ML estimates for real and hypothetical materials:

- Ge3 Ir2 S1 Si2 [P-4m2]: ML-HSE06 estimated band-gap energy 0.3 eV
- Cu1 Ga7 Si4 [P-1]: ML-r²SCAN Drude plasma energy ħΩ_p 5.0 eV